ML estimates for materials that may not exist:

LiAg₃B₄Rh₈Se₁₆ (space group No. 164), single Li ↔ Rh site swap, charge: 0 by ML-r²SCAN -> antisite pair formation energy (nearby sites) 1.0 eV